1. Al2O3–Ta2O5–SiO2 glass (72.2 mol% Al2O3, 13 mol% Ta2O5, 14.8 mol% SiO2): ML-r²SCAN+rVV10 (remark: a learned potential made the glass) ΔEf -3.16 eV per atom